Throughout this document, values are a machine-learned model's estimates of what the named functional would produce, not calculations or measurements. Some random noise has been added.

In the surrogate hybrid DFT (HSE06) description of the Cl–Hf complex (Cl$_{\mathrm{i}}$–Hf$_{\mathrm{Zr}}$) in baddeleyite (zirconia), the binding energy (positive if they attract) (between neutral defects) is 1.09 eV.
The binding energy (positive if they attract) (between neutral defects) obtained with surrogate hybrid DFT (HSE06) for Ga on Ge's site next to O on Si's site in zinc-blende SiGe (F-43m, an ordered alloy) is 1.42 eV.
Using surrogate r2SCAN+rVV10, we find that the interfacial work of separation for an overlayer of potassium(110) on Ti-terminated Ti₂AlN(0001) (211 MAX type) with B at 2.6 atoms per nm² at the buried interface (remark: this method has passed no lab check, and failed one on pairs that react) is 1.2 J m-2.
Surrogate hybrid DFT (HSE06) puts the total binding energy (energy released on assembling the neutral cluster from isolated neutral defects) for a monovacancy with one Zn and one Se substituted in its first shell in α-Ge at about 3.6 eV.
For the F interstitial attached to the vacancy-dopant cluster As4V in diamond cubic Si, we find the surrogate hybrid DFT (HSE06) interstitial binding energy (relative to the existing neutral cluster and a distant neutral interstitial, positive if bound) to be 0.3 eV.
Method: surrogate hybrid DFT (HSE06); property: pair dissociation energy (energy needed to split the neutral pair into isolated neutral defects); structure: the Ge-on-W substitution immediately neighbouring an extra Hf atom on the monolayer in monolayer tungsten disulfide; value: about 2.92 eV.
Note that the surrogate DFT (r2SCAN) best-site segregation energy for interstitial Zr at the silicon(001) face beneath a layer of Hf₅Ge₃ (remark: an idealized interface) is -4.1 eV.
With surrogate hybrid DFT (HSE06), the association energy for neutral pair from neutral constituents (positive if bound) for the (Ru_i + Sc_i) complex in C (#227) is 4.9 eV.
The surrogate hybrid DFT (HSE06) functional places the binding energy (positive if they attract) (between neutral defects) for Cr on Si's site next to Pt on Si's site in zinc-blende SiGe (F-43m, an ordered alloy) at about 0.64 eV.
The surrogate DFT (r2SCAN) data give the segregation energy (minimum dopant energy over interface sites minus its energy within the semiconductor) for a substitutional P atom at an interface site in the lutetium (hcp)/silicon(111) stack (remark: an idealized interface) as -0.93 eV.
The Eb (neutral defects, > 0 is attractive) for Na on In's site next to S on O's site in bixbyite In2O3 (Ia-3), according to surrogate hybrid DFT (HSE06), is about 1.8 eV.
For Hf incorporated on the Sn sublattice neighboring La incorporated on the Sn sublattice (Hf_Sn–La_Sn) in tetragonal OSn, the binding energy for neutral pair from neutral constituents (isolated defects minus complex) at the surrogate hybrid DFT (HSE06) level of theory is -0.31 eV.
Applied to the Cu_i–W_i center in zinc-blende Si0.5Ge0.5 (#216, ordered alloy structure), surrogate hybrid DFT (HSE06) gives the pairing energy (energy released on pairing) for neutral pair from neutral constituents as about 0.5 eV.
Using surrogate DFT (r2SCAN), we find that the solute segregation energy (energy with the dopant at its preferred interface site less that with it in the semiconductor) for the Au interstitial in the interfacial region of Nb₄N₅ (relaxed from COD 1539323)/silicon(001) (remark: an idealized interface) is -1.7 eV.
If surrogate hybrid DFT (HSE06) is used for the ruthenium–phosphorus complex (Ruᵢ–P_Al) in θ-aluminum(III) oxide, the resulting binding energy (positive if they attract) (between neutral defects) is 2.20 eV.
According to surrogate r2SCAN+rVV10, the interfacial work of separation for tin(100) deposited over C at 13.9 atoms per nm² on lithium tantalate (11-20) (lithium niobate type) (remark: this method failed a lab check: a work of adhesion's change between two substrates) equals 0.6 J m-2.
